# Estimates from a network trained on simulations for known or invented materials

| Crystal | Symmetry | System | Functional | ΔE_f [eV] |
|---|---|---|---|---|
| Ba4AuN | Cmcm | neutral gold vacancy, Au-rich chemical potentials | ML-r2SCAN | 1.35 |